These calculated values have been blurred a little, so none is exact.

For the grain boundary segregation free energy for tantalum containing dissolved vanadium at 900 kelvin, the approximate r2SCAN value is about -0.26 eV.
Going by approximate r2SCAN, the grain boundary segregation free energy for nickel containing dissolved vanadium at 850 kelvin should be -0.4 eV.
System: rhodium containing dissolved calcium at 800 kelvin; functional: approximate r2SCAN; grain boundary segregation free energy: -1.10 eV.
The approximate r2SCAN number for the grain boundary segregation free energy of the Ga impurity in HCP Co at T = 750 K is 0.0 eV.
This section concerns silver containing dissolved bismuth at 500 kelvin, whose grain boundary segregation free energy in approximate r2SCAN is -0.5 eV.
[approximate r2SCAN] The grain boundary segregation free energy for silver containing dissolved platinum at 450 kelvin is about 0.0 eV.
Within the approximate r2SCAN approximation, the grain boundary segregation free energy for tantalum containing dissolved zinc at 800 kelvin takes the value -0.77 eV.
When titanium containing dissolved lithium at 550 kelvin is treated with approximate r2SCAN, the grain boundary segregation free energy is -0.34 eV.
Checked the approximate r2SCAN grain boundary segregation free energy for cobalt containing dissolved nitrogen at 750 kelvin and got about -0.75 eV.
